A fitted model's guesses for real and hypothetical materials (not first-principles results):

ML-r2SCAN with HSE06 band edges run on La₂O₅Pd₂ in P4₂/m, No. 84, carbon on the oxygen site, at the allowed chemical potentials that minimize its formation energy (remark: further charges may be stable) finished: defect formation energy E^f for a mid-gap Fermi level = 7.38 eV
ML-r2SCAN+rVV10 with HSE06 band edges run on Sr2GeSe4 in Ama2, P on Ge's site, in the growth that favours it most (remark: further charges may be stable) finished: defect formation energy E^f for a mid-gap Fermi level = 0.60 eV
ML-r2SCAN with HSE06 band edges run on HfLaO₆Sb in P2₁/c, No. 14, missing hafnium atom, at the allowed chemical potentials that minimize its formation energy (remark: further charges may be stable) finished: defect formation energy E^f for a mid-gap Fermi level = 4.64 eV
ML-r2SCAN with HSE06 band edges run on Bi₆O₁₅P₂Zn in C2, No. 5, fluorine on the oxygen site, at the allowed chemical potentials that minimize its formation energy (remark: further charges may be stable) finished: defect formation energy E^f for a mid-gap Fermi level = -0.27 eV
ML-r2SCAN with HSE06 band edges run on Y5ScN6 in C2/m, Zr on Y's site, in the growth that favours it most (remark: further charges may be stable) finished: defect formation energy E^f for a mid-gap Fermi level = -1.03 eV
ML-r2SCAN with HSE06 band edges run on BaO₄PaRb in I4mm, No. 107, protactinium-on-rubidium antisite, at the allowed chemical potentials that minimize its formation energy (remark: further charges may be stable) finished: defect formation energy E^f for a mid-gap Fermi level = -0.11 eV
ML-r2SCAN+rVV10 with HSE06 band edges run on MgS in Fm-3m, P on S's site, in the growth that favours it most (remark: further charges may be stable) finished: defect formation energy E^f for a mid-gap Fermi level = 0.90 eV
an ML model of the study of a defect (r2SCAN+rVV10, against HSE06's band edges) run on N in R-3m, Te on N's site (remark: further charges may be stable) finished: E_form (mid-gap Fermi level, growth conditions favoring the defect) = 3.65 eV
ML-r2SCAN with HSE06 band edges run on Al₆Bi₆O₃₀Si₃Te in I4̄2d, No. 122, missing bismuth atom, at the allowed chemical potentials that minimize its formation energy (remark: further charges may be stable) finished: defect formation energy E^f for a mid-gap Fermi level = 4.71 eV
an ML model of the study of a defect (r2SCAN, against HSE06's band edges) run on cadmium diphosphide (CdP₂) in P4₃2₁2, No. 96, gold on the cadmium site (remark: further charges may be stable) finished: E_form (mid-gap Fermi level, growth conditions favoring the defect) = 0.61 eV
ML-r2SCAN with HSE06 band edges run on Ba4MgHf2N6 in Fddd, Hf vacancy, in the growth that favours it most (remark: further charges may be stable) finished: defect formation energy E^f for a mid-gap Fermi level = 3.84 eV
ML-r2SCAN+rVV10 with HSE06 band edges run on lead monoxide (PbO) in Pbcm, No. 57, chlorine on the oxygen site, at the allowed chemical potentials that minimize its formation energy (remark: further charges may be stable) finished: defect formation energy E^f for a mid-gap Fermi level = 0.95 eV
ML-r2SCAN with HSE06 band edges run on Ba3Zn3Sb4 in I-43d, Ba on Zn's site, in the growth that favours it most (remark: further charges may be stable) finished: defect formation energy E^f for a mid-gap Fermi level = 2.56 eV
ML-r2SCAN+rVV10 with HSE06 band edges run on AuK₂P in Cmcm, No. 63, interstitial hydrogen atom, at the allowed chemical potentials that minimize its formation energy (remark: further charges may be stable) finished: defect formation energy E^f for a mid-gap Fermi level = 1.13 eV
ML-r2SCAN with HSE06 band edges run on AgGaSe2 in I-42d, Ir on Ag's site, in the growth that favours it most (remark: further charges may be stable) finished: defect formation energy E^f for a mid-gap Fermi level = 2.12 eV
an ML model of the study of a defect (r2SCAN, against HSE06's band edges) run on Zn3BeSe4 in R3m, interstitial Al (remark: further charges may be stable) finished: E_form (mid-gap Fermi level, growth conditions favoring the defect) = 3.06 eV
ML-r2SCAN with HSE06 band edges run on ordered Hf₀.₅Zr₀.₅O₂ in P1̄, No. 2, aluminum on the zirconium site, at the allowed chemical potentials that minimize its formation energy (remark: further charges may be stable) finished: defect formation energy E^f for a mid-gap Fermi level = 1.17 eV
ML-r2SCAN with HSE06 band edges run on MgNbPaS₆ in Cm, No. 8, magnesium-on-niobium antisite, at the allowed chemical potentials that minimize its formation energy (remark: further charges may be stable) finished: defect formation energy E^f for a mid-gap Fermi level = 1.48 eV
ML-r2SCAN+rVV10 with HSE06 band edges run on ZnInAsTe in R3m, Mn on Zn's site, in the growth that favours it most (remark: further charges may be stable) finished: defect formation energy E^f for a mid-gap Fermi level = 0.08 eV
ML-r2SCAN+rVV10 with HSE06 band edges run on GeMg₄Se₆ in Cc, No. 9, germanium-on-selenium antisite, at the allowed chemical potentials that minimize its formation energy (remark: further charges may be stable) finished: defect formation energy E^f for a mid-gap Fermi level = 2.65 eV
ML-r2SCAN with HSE06 band edges run on KAg2SbS4 in I222, interstitial S, in the growth that favours it most (remark: further charges may be stable) finished: defect formation energy E^f for a mid-gap Fermi level = 0.63 eV
ML-r2SCAN+rVV10 with HSE06 band edges run on S₃SbTl₃ in R3m, No. 160, oxygen on the sulfur site, at the allowed chemical potentials that minimize its formation energy (remark: further charges may be stable) finished: defect formation energy E^f for a mid-gap Fermi level = 0.53 eV
ML-r2SCAN+rVV10 with HSE06 band edges run on cadmium(II) sulfide (CdS) in P6₃mc, No. 186, lithium on the cadmium site, at the allowed chemical potentials that minimize its formation energy (remark: further charges may be stable) finished: defect formation energy E^f for a mid-gap Fermi level = 0.38 eV
ML-r2SCAN with HSE06 band edges run on SrTiO3 in P-1, interstitial Ti, in the growth that favours it most (remark: further charges may be stable) finished: defect formation energy E^f for a mid-gap Fermi level = -0.74 eV